Estimates, from a fitted model

At room temperature the ML-estimated longitudinal wave velocity of BPd₃Sc is approximately 4.53 km/s.